Surrogate-model predictions for real and hypothetical materials (not first-principles results).

Within ML-r²SCAN+rVV10 with HSE06 band edges, single-layer GaSe in contact with ZrSiS (remark: this method failed a lab check) is found to have an electron Schottky barrier of 1.49 eV.

Within ML-r²SCAN+rVV10 with HSE06 band edges, single-layer BiOI in contact with Ir (100) (remark: this method failed a lab check) is found to have an electron Schottky barrier of -0.34 eV.

Within ML-r²SCAN+rVV10 with HSE06 band edges, single-layer α-In2Se3 (tetrahedral In down) in contact with Sb (0001) (remark: this method failed a lab check) is found to have an electron Schottky barrier of 0.42 eV.

Within ML-r²SCAN+rVV10 with HSE06 band edges, single-layer phosphorene in contact with Sb (01-12) (remark: this method failed a lab check) is found to have an electron Schottky barrier of 0.50 eV.

Within ML-r²SCAN+rVV10 with HSE06 band edges, single-layer HfSe2 in contact with Zr (0001) (remark: this method failed a lab check) is found to have an electron Schottky barrier of 0.23 eV.

monolayer MoS2 on CuZn(110) was studied in ML-r²SCAN+rVV10 with HSE06 band edges (remark: this method failed a lab check), where its electron Schottky barrier equals 0.47 eV.

Within ML-r²SCAN+rVV10 with HSE06 band edges, monolayer MoSe2 on RuO2(110) (remark: this method failed a lab check) is found to have an electron Schottky barrier of 1.40 eV.

monolayer Bi2Se3 on HfSiS was studied in ML-r²SCAN+rVV10 with HSE06 band edges (remark: this method failed a lab check), where its electron Schottky barrier equals -0.56 eV.

single-layer WSi2N4 in contact with HfN (100) was studied in ML-r²SCAN+rVV10 with HSE06 band edges (remark: this method failed a lab check), where its electron Schottky barrier equals -0.02 eV.

Within ML-r²SCAN+rVV10 with HSE06 band edges, single-layer GaS in contact with ZrSiTe (remark: this method failed a lab check) is found to have an electron Schottky barrier of 1.33 eV.

Within ML-r²SCAN+rVV10 with HSE06 band edges, single-layer BiOCl in contact with Ti2CCl2 (remark: this method failed a lab check) is found to have an electron Schottky barrier of 0.04 eV.

Within ML-r²SCAN+rVV10 with HSE06 band edges, monolayer GaTe on Ru(11-20) (remark: this method failed a lab check) is found to have an electron Schottky barrier of 0.88 eV.

Within ML-r²SCAN+rVV10 with HSE06 band edges, monolayer α-In2Se3 (tetrahedral In down) on Cd(10-10) (remark: this method failed a lab check) is found to have an electron Schottky barrier of 0.15 eV.

Within ML-r²SCAN+rVV10 with HSE06 band edges, single-layer SnS2 in contact with TaSe2 (remark: this method failed a lab check) is found to have an electron Schottky barrier of 0.65 eV.

Within ML-r²SCAN+rVV10 with HSE06 band edges, single-layer ZrS2 in contact with TiN (110) (remark: this method failed a lab check) is found to have an electron Schottky barrier of 0.32 eV.

Within ML-r²SCAN+rVV10 with HSE06 band edges, single-layer BiOCl in contact with TaN (110) (remark: this method failed a lab check) is found to have an electron Schottky barrier of -0.07 eV.

Within ML-r²SCAN+rVV10 with HSE06 band edges, single-layer MoS2 in contact with Fe (100) (remark: this method failed a lab check) is found to have an electron Schottky barrier of 0.55 eV.

single-layer MoTe2 in contact with Au (100) was studied in ML-r²SCAN+rVV10 with HSE06 band edges (remark: this method failed a lab check), where its electron Schottky barrier equals 0.65 eV.

Within ML-r²SCAN+rVV10 with HSE06 band edges, single-layer BiOCl in contact with graphite (remark: this method failed a lab check) is found to have an electron Schottky barrier of -0.01 eV.

Within ML-r²SCAN+rVV10 with HSE06 band edges, monolayer Bi2Te3 on Ir(100) (remark: this method failed a lab check) is found to have an electron Schottky barrier of -0.50 eV.

monolayer HfSe2 on Ta(111) was studied in ML-r²SCAN+rVV10 with HSE06 band edges (remark: this method failed a lab check), where its electron Schottky barrier equals 0.29 eV.

single-layer MoTe2 in contact with WSi2 (110) was studied in ML-r²SCAN+rVV10 with HSE06 band edges (remark: this method failed a lab check), where its electron Schottky barrier equals 0.55 eV.

Within ML-r²SCAN+rVV10 with HSE06 band edges, monolayer PtSe2 on Sb(0001) (remark: this method failed a lab check) is found to have an electron Schottky barrier of 0.41 eV.

Within ML-r²SCAN+rVV10 with HSE06 band edges, single-layer GaTe in contact with TaN (100) (remark: this method failed a lab check) is found to have an electron Schottky barrier of 0.47 eV.